Formula & Symmetry & Functional & rms Fermi velocity ⟨v_F²⟩^(1/2) [×10⁵ m/s] \\
\hline
ScMgAg2 & No. 123 & ML-r2SCAN meta-GGA & 6.56 \\